Output of a DFT surrogate (not calculations):

Mg8Pt (I4/mmm)
functional: ML-r2SCAN meta-GGA
elastic constant (C13): 47 GPa